Machine-learning estimates, not calculations

a film of hexagonal Zr(0001) on MAX-phase V₂GaC(101̄0) was studied in ML-predicted r2SCAN+rVV10, where its work per unit area to separate the interface into two free surfaces equals 3.11 J/m². a film of tetragonal Hf₂Ge(101) on tetragonal MoSi₂(001) was studied in ML-predicted r2SCAN+rVV10, where its work per unit area to separate the interface into two free surfaces equals 3.43 J/m². Fm-3m Ir(110) on Cmcm BaPd(010) was studied in ML-predicted r2SCAN+rVV10, where its work per unit area to separate the interface into two free surfaces equals 2.41 J/m². Within ML-predicted r2SCAN+rVV10, a film of δ-NbN(100) on cubic PbTiO₃(100) (remark: this method failed a lab check: work of separation) is found to have a work per unit area to separate the interface into two free surfaces of 1.63 J/m². Within ML-predicted r2SCAN+rVV10, P42/mnm Ti2N(110) on I4/mmm In(110) is found to have a work per unit area to separate the interface into two free surfaces of 3.12 J/m². Within ML-predicted r2SCAN+rVV10, a film of hexagonal Ti₅Si₃(101̄0) on orthorhombic FeAl₆(100) is found to have a work per unit area to separate the interface into two free surfaces of 3.3 J/m². a NiAl(110) coating on GaN(112̄0) was studied in ML-predicted r2SCAN+rVV10 (remark: this method failed its lab check), where its reversible work per unit area to separate the interface into two free surfaces equals 1.63 J/m². Fm-3m Al(111) on P-3m1 NiTe2(0001) was studied in ML-predicted r2SCAN+rVV10, where its work per unit area to separate the interface into two free surfaces equals 0.92 J/m².